In place of calculations or measurements, all entries below give a machine-learned model's estimate of what the named method would yield. Some random noise has been added.

The predicted relaxed film-substrate work of separation for Cd(0001) bonded to RhSi(001) (FeSi structure) with N impurities at 3.7e14 cm⁻² in between (remark: not checked against measurements), using surrogate r2SCAN, is 0.85 J/m².
This section concerns the Ti(0001)/fluorite-type CaF2(111) boundary decorated with an amount of F equivalent to 0.25 ML (remark: not checked against measurements), whose relaxed interfacial work of separation in surrogate r2SCAN is 0.5 J/m².
When C-ended WC(0001) (tungsten carbide structure) coated with In(101), with Ti at an areal density of 3.0 nm^-2 at the boundary (remark: this method has passed no lab check, and failed one on pairs that react) is treated with surrogate r2SCAN+rVV10, the relaxed work of separation is about 2.3 J/m².
Within the surrogate r2SCAN approximation, the relaxed work of separation (impurity left on the energetically preferred surface) for Cu(111) deposited over 1.1e15 atoms/cm² of C on RuO2(110) (rutile structure) (remark: not checked against measurements) takes the value 0.6 J/m2.
Evaluating the relaxed work of separation for Rh(111) on Si3N4(0001) (α-silicon nitride structure) with Ti impurities at 1.3e15 cm⁻² between them (remark: this method failed its lab check) with surrogate r2SCAN+rVV10 gives 3.7 J/m².
Surrogate r2SCAN+rVV10 predicts the relaxed adhesion energy (work per area to split the interface, minimized over which surface keeps the impurity) for an overlayer of Ru(0001) on Si3N4(10-10) (β-silicon nitride structure) with 12.5 atoms of F per square nanometre at the buried interface (remark: this method failed its lab check) to be about 2.26 J/m².
